Estimates from a network trained on simulations for possibly hypothetical materials.

At the ML-r²SCAN+rVV10 with HSE06 band edges level, a S atom occupying a Cl lattice site (S_Cl) in ordered MgBr0.5Cl1.5 (No. 166) (remark: further charges may be stable) shows an E(+1/0) - E_VBM of 1.3 eV. According to ML-r²SCAN with HSE06 band edges, a F atom occupying an O lattice site (F_O) in cadmium zinc oxide (Cd2ZnO3) (No. 44) (remark: further charges may be stable) has an E(+1/0) - E_VBM of 1.2 eV. According to ML-r²SCAN with HSE06 band edges, a Br atom occupying a S lattice site (Br_S) in S2Si (No. 122) (remark: further charges may be stable) has an E(+1/0) - E_VBM of 2.7 eV. At the ML-r²SCAN with HSE06 band edges level, a Sn atom occupying a Ge lattice site (Sn_Ge) in CdCs2GeS4 (No. 29) (remark: further charges may be stable) shows an E(+1/0) - E_VBM of 0.5 eV. At the ML-HSE06 level, an In atom occupying a Cd lattice site (In_Cd) in cadmium aluminum molybdenum oxide (Cd4Al6MoO16) (No. 217) (remark: further charges may be stable) shows an E(+1/0) - E_VBM of 4.1 eV. At the ML-HSE06 level, a F vacancy defect (Vac_F) in barium calcium silver fluoride (Ba2Ca4AgF15) (No. 164) (remark: further charges may be stable) shows an E(+1/0) - E_VBM of 1.5 eV. At the ML-HSE06 level, a S atom occupying an O lattice site (S_O) in O2Si (No. 154) (remark: further charges may be stable) shows an E(+1/0) - E_VBM of 1.4 eV. At the ML-r²SCAN+rVV10 with HSE06 band edges level, a Cl atom occupying a Se lattice site (Cl_Se) in Pd2Se4Si (No. 5) (remark: further charges may be stable) shows an E(+1/0) - E_VBM of 1.2 eV.